Estimates from a network trained on simulations for possibly hypothetical materials

ML-r2SCAN+rVV10 run on K2NaCuSn8Hg (C2/c, no. 15) finished: bulk modulus = 31.4 GPa
ML-HSE06+SOC run on Ga0.9375In0.0625As/Zn0.0625Mg0.9375S0.5Se0.5 on GaAs(001) (remark: this method failed a lab check) finished: hole barrier from the first layer into the second = 2.02 eV
ML-r2SCAN run on Sc7BO12 (P-1, no. 2) finished: mean lattice thermal conductivity with one isotope of each element at 300 K by the Boltzmann equation in r2SCAN = 5.8 W/(m K)
ML-r2SCAN+rVV10 run on melt-quenched amorphous Sb0.16Te0.27Se0.57 (remark: a learned potential made the glass) finished: formation energy = 0.00 eV/atom
ML-r2SCAN+rVV10 run on P21212 Pd7Se4(110) on Pbcm CaNb2O4(010) (remark: this method failed a lab check) finished: work of separation = 1.60 J/m²
ML-r2SCAN+U+rVV10 run on potassium rhenium oxide KReO6 (C2/c, no. 15) finished: formation energy = -1.37 eV/atom
ML-r2SCAN run on Bi2(TeO3)3 (Cm, no. 8) finished: electronic permittivity = 4.84
ML-DD-RSH-CAM run on Sr12NiSb6O5 (R-3), N on O's site (remark: further charges may be stable) finished: transition level above valence band (+1/0) = 0.14 eV
ML-r2SCAN+rVV10 run on melt-quenched amorphous hafnium silicon oxynitride (Si/(Hf+Si) = 0.15, N/(N+O) = 0.2) (remark: a learned potential made the glass) finished: density = 8.73 g/cm³
ML-r2SCAN+rVV10 run on melt-quenched amorphous hafnium lanthanum zirconium aluminum oxynitride (La/(Hf+La+Zr+Al) = 0.21, Zr/(Hf+La+Zr+Al) = 0.17, Al/(Hf+La+Zr+Al) = 0.13, N/(N+O) = 0.5) (remark: a learned potential made the glass) finished: Young's modulus = 130 GPa
ML-r2SCAN run on VBAs (P4/nmm, no. 129), (001) face finished: surface energy = 0.61 J/m2
ML-HSE06+D3 run on (SCl3)(BrCl4) (P1) finished: estimated band gap = 3.36 eV
ML-r2SCAN with HSE06 band edges run on Ta2B/α-Ga2O3(11-20) (remark: this method failed a lab check) finished: electron barrier = 0.25 eV
ML-r2SCAN run on amorphous Ni83Fe10B7 (remark: a learned potential made the glass; the modulus is about 15% above a fully relaxed glass's) finished: Young's modulus = 127 GPa
ML-r2SCAN run on K3TiOF5 (Cm), (001) surface, from the bulk band edges finished: ionization potential = 6.13 eV
ML-PBEsol run on Pt3Pd2 (R-3), (0001) surface finished: work function = 5.54 eV
ML-r2SCAN run on lead tin oxide PbSnO4 (I41/a, no. 88) (remark: without LO-TO splitting) finished: highest zone-center phonon = 684 cm-1
ML-r2SCAN+rVV10 with HSE06 band edges run on monolayer h-BN/Fe(100) interface (remark: this method failed a lab check) finished: electron barrier = 1.81 eV
ML-r2SCAN run on ordered Mg0.8Cd0.2S (I-4m2, no. 119), (110) face finished: surface energy = 0.62 J/m2
ML-r2SCAN run on intermetallic YZn5 (P63/mmc, no. 194) finished: plasma frequency = 4.62 eV
ML-r2SCAN+rVV10 run on monolayer SnSe/NiSi2(111) interface finished: unrelaxed work of separation = 0.98 J/m²
ML-HSE06 run on Sr2AlGeP (P21/m, no. 11), Ni_{Al} center (remark: further charges may be stable) finished: transition level above valence band (0/-1) = 0.25 eV
ML-GW (G0W0 from r2SCAN) run on MgV2O2F8 (P-1, no. 2) finished: estimated band gap = 7.58 eV
ML-r2SCAN+rVV10 run on amorphous Sn71Zn20Zr9 oxide (remark: a learned potential made the glass) finished: density = 6.34 g/cm³